# Values estimated by a neural network (not first-principles results)

We ran ML-r2SCAN meta-GGA on Mg/BAs(110) and found that its interface energy is 0.08 J/m².
When CoIn2/SiGe(001) is calculated with ML-r2SCAN meta-GGA, the interface energy is 0.61 J/m².
When VZn3/diamond(110) is calculated with ML-r2SCAN meta-GGA, the interface energy is 3.74 J/m².
When Mo3Ge/SiGe(110) is calculated with ML-r2SCAN meta-GGA, the interface energy is 1.26 J/m².
When MnAlGe/BeTe(001) is calculated with ML-r2SCAN meta-GGA, the interface energy is 1.46 J/m².
When YIn/H-terminated diamond(001) is calculated with ML-r2SCAN meta-GGA, the interface energy is 1.15 J/m².
When Au2Bi on AlGaN2(000-1) is calculated with ML-r2SCAN meta-GGA, the interface energy is 1.58 J/m².
When TiPt8/AlGaSb2(001) is calculated with ML-r2SCAN meta-GGA, the interface energy is -0.82 J/m².
When YIr/InAlAs2(001) is calculated with ML-r2SCAN meta-GGA, the interface energy is -0.26 J/m².
When Cu/Ge(110) is calculated with ML-r2SCAN meta-GGA, the interface energy is 1.00 J/m².
When ScH2 on AlGaN2(000-1) is calculated with ML-r2SCAN meta-GGA, the interface energy is -0.40 J/m².
We ran ML-r2SCAN meta-GGA on WGe2 on AlGaN2(0001) and found that its interface energy is 1.92 J/m².
When HfC/AlGaAs2(110) is calculated with ML-r2SCAN meta-GGA, the interface energy is 0.87 J/m².
We ran ML-r2SCAN meta-GGA on TiSb/Ga2AsSb(001) and found that its interface energy is 0.60 J/m².
We ran ML-r2SCAN meta-GGA on VSb2 on AlGaN2(000-1) and found that its interface energy is 1.68 J/m².
When La3Sn7/CdS(0001) is calculated with ML-r2SCAN meta-GGA, the interface energy is -1.02 J/m².
We ran ML-r2SCAN meta-GGA on Pd5In3/BP(001) and found that its interface energy is 1.04 J/m².
We ran ML-r2SCAN meta-GGA on WB/Cd2SeTe(001) and found that its interface energy is 1.90 J/m².
We ran ML-r2SCAN meta-GGA on ZrZn2/Si(110), with segregated B and found that its interface energy is 0.35 J/m².
We ran ML-r2SCAN meta-GGA on TaC/InAs(001) and found that its interface energy is 1.33 J/m².
When Ni3Ge/InP(110) is calculated with ML-r2SCAN meta-GGA, the interface energy is 0.82 J/m².
We ran ML-r2SCAN meta-GGA on Hf/Cd2SeTe(001) and found that its interface energy is -0.34 J/m².
When LaSi/diamond(001) is calculated with ML-r2SCAN meta-GGA, the interface energy is 3.58 J/m².
When Er3Si5/ZnO(000-1) is calculated with ML-r2SCAN meta-GGA, the interface energy is -4.89 J/m².
When TaIr/Ge(111) is calculated with ML-r2SCAN meta-GGA, the interface energy is 0.99 J/m².
We ran ML-r2SCAN meta-GGA on TiAl3 on GaN(0001) and found that its interface energy is -0.90 J/m².
When ScPd2Ga/Si(001) is calculated with ML-r2SCAN meta-GGA, the interface energy is 0.47 J/m².
We ran ML-r2SCAN meta-GGA on Ni5Ga3/InAlAs2(110) and found that its interface energy is 1.02 J/m².
When ZrNi3/AlGaN2(10-10) is calculated with ML-r2SCAN meta-GGA, the interface energy is 1.15 J/m².
When Mo3Ge/ZnTe(110) is calculated with ML-r2SCAN meta-GGA, the interface energy is 1.65 J/m².
When ErPt2/Si(001), with segregated Ge is calculated with ML-r2SCAN meta-GGA, the interface energy is 0.17 J/m².
When MgPd/InAlAs2(001) is calculated with ML-r2SCAN meta-GGA, the interface energy is 0.61 J/m².